Machine-learning estimates, not calculations

Q: What does ML-r²SCAN+rVV10 give for a tetragonal TiAl₃ (001)/tetragonal CuAl₂ (101) junction?
A: The work of interfacial separation is 2.97 J m⁻².

Task: estimate the ML-r²SCAN+rVV10 result for a zircon-type NbBO₄ (100)/rhombohedral AgScO₂ (0001) junction.
Answer: work of interfacial separation 0.93 J m⁻²

Task: estimate the ML-r²SCAN+rVV10 result for an orthorhombic CaSO₄ (010)/tetragonal ScVO₄ (110) junction.
Answer: work of interfacial separation 0.44 J m⁻²

Task: estimate the ML-r²SCAN+rVV10 result for the interface between Ru (0001) and Cu₂O (111) (remark: this method failed a lab check: a work of adhesion's change between two substrates).
Answer: work of separation (WoS) 2.41 J m⁻²

Q: What does ML-r²SCAN+rVV10 give for the interface between Ca (111) and Ca-terminated CaZrO₃ (010) (remark: this method failed a lab check: a work of adhesion's change between two substrates)?
A: The work of separation (WoS) is 0.97 J m⁻².

Task: estimate the ML-r²SCAN+rVV10 result for a cubic AlP (100)/orthorhombic SiS₂ (010) junction.
Answer: work of interfacial separation 0.38 J m⁻²

Q: What does ML-r²SCAN+rVV10 give for Fm-3m TaC(100) on P63/mmc Ti2AlN(0001)?
A: The work of interfacial separation is 3.92 J m⁻².

Task: estimate the ML-r²SCAN+rVV10 result for Fm-3m La(100) on Fd-3m Si(100) (remark: this method failed a lab check: work of separation).
Answer: work of interfacial separation 3.82 J m⁻²